As₂S₃ (P-1), O atom occupying an As lattice site
functional: an ML model of the study of a defect (r²SCAN+rVV10, against HSE06's band edges)
remark: further charges may be stable
energy of formation of the defect with the Fermi energy at the gap centre, in the growth limit that favours it: 1.5 eV